Output of a DFT surrogate for possibly hypothetical materials (not first-principles results)

Calculations on Zr3Ta4Pd2C9 (Immm) with ML-r2SCAN yield a bulk modulus of 272 GPa. With ML-r2SCAN, we obtain for CoSi₂ on InGaP₂ (001) an interface energy per unit area of 1.39 J m-2.